Surrogate-model predictions

According to ML-estimated r²SCAN+rVV10, orthorhombic NbB(111) deposited on cubic CdSe(110) (remark: this method failed a lab check: work of separation) has a work of separation of 1.48 J/m². At the ML-estimated r²SCAN+rVV10 level, I4/mcm CuAl2(110) on I-42d MgGeAs2(110) (remark: this method failed a lab check: work of separation) shows a work of separation of 1.2 J/m². At the ML-estimated r²SCAN+rVV10 level, C11b TaNi<sub>2</sub>(112) deposited on cubic Ir(100) shows a work of separation of 5.47 J/m². According to ML-estimated r²SCAN+rVV10, the Pb(111)–PbWO<sub>4</sub>(101) (scheelite structure) interface (remark: this method failed a lab check: a work of adhesion's change between two substrates) has a work of separation of 0.39 J/m². At the ML-estimated r²SCAN+rVV10 level, rhombohedral MoB<sub>2</sub>(10-14) deposited on hexagonal Ti(10-11) shows a work of separation of 5.55 J/m². According to ML-estimated r²SCAN+rVV10, Im-3m Li(110) on I4/mmm VNi3(101) has a work of separation of 2.73 J/m². According to ML-estimated r²SCAN+rVV10, the V(110)–N-terminated TaN(11−21) (ε-TaN structure) interface (remark: this method has passed no lab check, and failed one on pairs that react) has a work of separation of 4.8 J/m². At the ML-estimated r²SCAN+rVV10 level, tetragonal Sn(110) deposited on monoclinic HfS<sub>3</sub>(001) (remark: this method failed a lab check: work of separation) shows a work of separation of 0.41 J/m².